Rough figures, taken from calculations and perturbed at random

Calculations on Mg(i) carrying total charge +2 in HfO2 (polar orthorhombic) with approximate HSE06 yield a kinetic barrier to long-range diffusion (along [0 0 1]) of 2.46 eV.

Calculations on Sr on Ti moving with a neighbouring V_Ti carrying total charge -6 in TiO2 in I41/amd (anatase) with approximate r2SCAN (remark: The guest and the vacancy have formal charges of one sign, so they may repel, and be kept together only by the definition) yield a diffusion barrier (along [1 0 0]) of 1.98 eV.